Estimated by a model fitted to DFT

With ML-predicted r²SCAN+rVV10, we obtain for a film of TiAl3(001) [I4/mmm] on ZnCr2O4(100) [Fd-3m] (remark: this method failed a lab check: work of separation) a work of separation of 2.9 J/m². With ML-predicted r²SCAN+rVV10, we obtain for Pm-3m HoHg(100) on Cmce Ga(111) a work of separation of 2.7 J/m². Calculations on Fm-3m Cs2TeCl6(110) on Fd-3m Ge(111) with ML-predicted r²SCAN+rVV10 yield a work of separation of 0.5 J/m². Calculations on a film of ScAl3(100) [Pm-3m] on NiMnSb(110) [F-43m] with ML-predicted r²SCAN+rVV10 yield a work of separation of 2.4 J/m². Calculations on a film of TiB(001) [Pnma] on Au(100) [Fm-3m] with ML-predicted r²SCAN+rVV10 yield a work of separation of 3.5 J/m². Calculations on Pm-3m YAg(110) on I4/mcm Nb5Ge3(110) with ML-predicted r²SCAN+rVV10 yield a work of separation of 2.8 J/m². Calculations on Pm-3m LaB6(111) on P63/mmc LiNbO2(0001) with ML-predicted r²SCAN+rVV10 (remark: this method failed a lab check: work of separation) yield a work of separation of 1 J/m². With ML-predicted r²SCAN+rVV10, we obtain for a film of FeGa3(111) [P4_2/mnm] on SmSI(0001) [R-3m] a work of separation of 0.4 J/m². Calculations on a film of TbMg(110) [Pm-3m] on RbCl(110) [Fm-3m] with ML-predicted r²SCAN+rVV10 (remark: this method failed a lab check: work of separation) yield a work of separation of 0.5 J/m². With ML-predicted r²SCAN+rVV10, we obtain for Pnma NiSi(111) on Imma Zn2SnO4(001) [spinel (100)] (remark: this method failed a lab check: work of separation) a work of separation of 2 J/m². Calculations on I41/a SrMoO4(101) on I222 Ag2BaSnSe4(001) with ML-predicted r²SCAN+rVV10 yield a work of separation of 0.4 J/m². Calculations on Pnma Nb2C(100) on R3m NiS(11-20) with ML-predicted r²SCAN+rVV10 yield a work of separation of 3 J/m². With ML-predicted r²SCAN+rVV10, we obtain for a film of AlB2(0001) [P6/mmm] on Au(110) [Fm-3m] a work of separation of 2.9 J/m². Calculations on P6222 NbGe2(10-10) on R-3m RbNdS2(10-11) with ML-predicted r²SCAN+rVV10 (remark: this method failed a lab check: work of separation) yield a work of separation of 0.8 J/m². With ML-predicted r²SCAN+rVV10, we obtain for a film of TaRuSb(110) [F-43m] on RbH(110) [Fm-3m] a work of separation of 1.5 J/m². Calculations on Pm-3m YAg(100) on P-3m1 Mg3Nb6O11(11-20) with ML-predicted r²SCAN+rVV10 (remark: this method failed a lab check: work of separation) yield a work of separation of 2.7 J/m².